an ML model of the study of a defect (r2SCAN+rVV10, against HSE06's band edges) gives N on O's site in In2AsO4I in P-1 (remark: further charges may be stable) a defect's formation energy in mid-gap, under the growth that favours it of 2.7 eV.